Surrogate-model predictions

- m-HfO2, N_i-Y_Hf associate: ML-predicted HSE06 hybrid DFT binding energy of the complex (positive means attraction) for Y_Hf[1−] + N_i[3−] → (Y_Hf-N_i)[4−] -0.35 eV
- InGaZnO4 (P2/m), Ta_In-Nb_In associate, long-range-ordered alloy: ML-HSE06 hybrid DFT binding energy of the complex (positive means attraction) for neutral pair from neutral constituents -0.85 eV
- α-quartz GeO2, Ti_Ge-Ti_Ge associate: ML-HSE06 hybrid DFT binding energy of the complex (positive means attraction) for neutral pair from neutral constituents 0.04 eV
- cuprite (Cu2O), H_i-S_O associate: ML-HSE06 hybrid DFT binding energy of the complex (positive means attraction) for S_O[0] + H_i[1+] → (S_O-H_i)[1+] 0.16 eV
- monoclinic Ga2O3, P_Ga-Mg_Ga associate: estimated HSE06 hybrid DFT binding energy of the complex (positive means attraction) for Mg_Ga[1−] + P_Ga[0] → (Mg_Ga-P_Ga)[1−] 0.25 eV
- 2H-MoS2 (P63/mmc), Ba on Mo's site next to Ca on Mo's site: ML-HSE06 hybrid DFT binding energy of the complex (positive means attraction) for Ba_Mo[1−] + Ca_Mo[2−] → (Ba_Mo-Ca_Mo)[3−] 0.17 eV
- h-BN, Y_B-Be_B associate: ML-estimated HSE06 hybrid DFT binding energy of the complex (positive means attraction) for EF = Ev + Eg/2 0.11 eV
- β-Si3N4, Fe_i-Mg_Si associate: ML-predicted HSE06 hybrid DFT binding energy of the complex (positive means attraction) for Mg_Si[1−] + Fe_i[1+] → (Mg_Si-Fe_i)[0] 2.42 eV
- rhombohedral LaAlO3, Y_La-Al_O associate: surrogate HSE06 hybrid DFT binding energy of the complex (positive means attraction) for neutral pair from neutral constituents 0.44 eV
- diamond-cubic Ge, interstitial vanadium atom next to a substitutional B impurity: surrogate HSE06 hybrid DFT binding energy of the complex (positive means attraction) for neutral pair from neutral constituents 1.11 eV
- cubic BAs (F-43m), Si_As-Na_B associate: ML-estimated HSE06 hybrid DFT binding energy of the complex (positive means attraction) for Na_B[0] + Si_As[1−] + 2 h⁺ → (Na_B-Si_As)[1+] 0.89 eV
- wurtzite AlN, Ti_Al-Sn_Al associate: estimated HSE06 hybrid DFT binding energy of the complex (positive means attraction) for Sn_Al[1−] + Ti_Al[0] → (Sn_Al-Ti_Al)[1−] 0.7 eV
- cassiterite (SnO2), Ga_Sn-C_O associate: surrogate HSE06 hybrid DFT binding energy of the complex (positive means attraction) for C_O[4+] + Ga_Sn[1−] → (C_O-Ga_Sn)[3+] 2.92 eV
- hexagonal La2O3 (P-3m1), Sn_La-Al_La associate: ML-predicted HSE06 hybrid DFT binding energy of the complex (positive means attraction) for Al_La[0] + Sn_La[3−] → (Al_La-Sn_La)[3−] 0.35 eV
- zinc-blende Si0.5Ge0.5, Sn_Ge-In_Ge associate, long-range-ordered alloy: ML-HSE06 hybrid DFT binding energy of the complex (positive means attraction) for In_Ge[1−] + Sn_Ge[0] → (In_Ge-Sn_Ge)[1−] -0.02 eV
- diamond cubic Si (Fd-3m), vacancy of Si next to interstitial vanadium (V, which isn't a vacancy): surrogate HSE06 hybrid DFT binding energy of the complex (positive means attraction) for p-type limit, EF = Ev 1.75 eV
- anatase TiO2 (I41/amd), Mo on Ti's site next to interstitial N: ML-predicted HSE06 hybrid DFT binding energy of the complex (positive means attraction) for Mo_Ti[2+] + N_i[1−] → (Mo_Ti-N_i)[1+] 0.55 eV
- wurtzite GaN, Hf_Ga-C_Ga associate: ML-predicted HSE06 hybrid DFT binding energy of the complex (positive means attraction) for C_Ga[1+] + Hf_Ga[1+] + e⁻ → (C_Ga-Hf_Ga)[1+] 0.55 eV
- alpha-Al2O3 (R-3c), N_i-Ca_Al associate: estimated HSE06 hybrid DFT binding energy of the complex (positive means attraction) for Ca_Al[1−] + N_i[2+] → (Ca_Al-N_i)[1+] 1.4 eV
- 4H-SiC (P63mc), Cl on C's site next to Cl on C's site: estimated HSE06 hybrid DFT binding energy of the complex (positive means attraction) for neutral pair from neutral constituents 1.17 eV
- zinc-blende GaAs (F-43m), Zn on Ga's site next to interstitial O: ML-HSE06 hybrid DFT binding energy of the complex (positive means attraction) for Zn_Ga[1−] + O_i[0] → (Zn_Ga-O_i)[1−] 0.03 eV
- CuAu-I ordered In0.5Ga0.5As (P-4m2), Va_In-Sn_Ga associate, long-range-ordered alloy: surrogate HSE06 hybrid DFT binding energy of the complex (positive means attraction) for Sn_Ga[1+] + Va_In[1−] → (Sn_Ga-Va_In)[0] 0.47 eV
- ceria (CeO2), Mn_i-Sn_Ce associate: ML-predicted HSE06 hybrid DFT binding energy of the complex (positive means attraction) for neutral pair from neutral constituents 0.72 eV
- cubic Y2O3 (Ia-3), O_i-Mo_Y associate: estimated HSE06 hybrid DFT binding energy of the complex (positive means attraction) for Mo_Y[0] + O_i[2−] → (Mo_Y-O_i)[2−] 0.3 eV